Properties predicted by machine learning for known or invented materials (not calculations)

Q: What does ML-r2SCAN+rVV10 give for a-TiLaZrO$_{x}$ (Ti:La:Zr = 35:33:32) (remark: a learned potential made the glass)?
A: The density ρ is 5.3 g cm⁻³.

Task: estimate the ML-r2SCAN result for a-BSiYO$_{x}$ (B:Si:Y = 62:22:16) (remark: a learned potential made the glass).
Answer: DC dielectric constant 5.9

Task: estimate the ML model of a dielectric-dependent hybrid + spin-orbit coupling result for SrHf0.5Ti0.5O3/Y0.5Bi0.5Al0.25Sc0.75O3 on BiScO3(001) (remark: this method failed a lab check).
Answer: valence-band edge of SrHf$_{0.5}$Ti$_{0.5}$O$_{3}$ above that of Y$_{0.5}$Bi$_{0.5}$Al$_{0.25}$Sc$_{0.75}$O$_{3}$ -1.0 eV

Task: estimate the ML-r2SCAN+rVV10 result for LuCuAsO (No. 129).
Answer: modulus of elasticity in shear 37 GPa